Values estimated by a neural network for known or invented materials (not first-principles results):

When CaY3MgCo3Cu3 in Cmcm is calculated with ML-r²SCAN, the fraction of incident sunlight absorbed by an opaque specimen is 40.6 %.

When Ba3Cr2MoO9 in P63/mmc is calculated with ML-r2SCAN+U, the m*_DOS,h is 8.5 m_0.

When the interface of Si₀.₀₉₃₇₅Ge₀.₉₀₆₂₅ with Si₀.₅₉₃₇₅Ge₀.₄₀₆₂₅, coherently strained to (110)-oriented Si is calculated with ML-HSE06 + SOC, the predicted band gap of Si₀.₀₉₃₇₅Ge₀.₉₀₆₂₅ is 0.371 eV.

We ran ML-r²SCAN on TbAs2 in P21/c and found that its D_calc is 7.63 g/cm3.

When SrY₂Si₅Pd₈Ru in P3, No. 143 is calculated with ML-r²SCAN, the elastic modulus is 130 GPa.

We ran ML-r²SCAN on La₃Cu₃TeRhO in P1, No. 1 and found that its ε_1 at 633 nm is 4.0.

When Al₁₂In₅Pd₃Au₅ in P2₁/m, No. 11 is calculated with ML-r²SCAN, the imaginary part of the interband dielectric function at 1.25 eV is 34.0.

We ran ML-r²SCAN on AcMgMn₆Ga₃Ge₅ in C2/m, No. 12 and found that its fraction of incident sunlight absorbed by an opaque specimen is 42.8 %.

We ran ML-r²SCAN on Na₃NbPSe₄S₄ in P2₁, No. 4 and found that its ⟨ω_ph⟩ is 188 cm^-1.

We ran ML-r²SCAN on Li2O2 in P-6 and found that its net magnetic moment μ is 0.000 μB/atom.

We ran ML-r2SCAN+U on PrCrF₆ in Fm3̄m, No. 225 (remark: 4f moments left out) and found that its volume scaling exponent of the magnetic moment is 0.04.

We ran ML-r²SCAN on TbReIr in Cmcm, No. 63 (remark: 4f moments left out) and found that its E(lowest non-FM order) − E(FM) is -1 meV per magnetic atom.

When SnVF₅ in P2₁/c, No. 14 is calculated with ML-r2SCAN+U, the E(next same-spin CB) − E(lowest CB) is 0.00 eV.

We ran ML-r²SCAN on Y₂Au₃ in Cmce, No. 64 and found that its smallest principal value of unscreened ħω_p is 3.08 eV.

We ran ML-r2SCAN+U on Zn₂CuIrO₆ in P2₁/c, No. 14 and found that its Θ_D is 429 K.

When Sc₄Bi₂Pb₃Se₁₂ in Pmm2, No. 25 is calculated with ML-r²SCAN, the net magnetic moment μ is 0.000 μB/atom.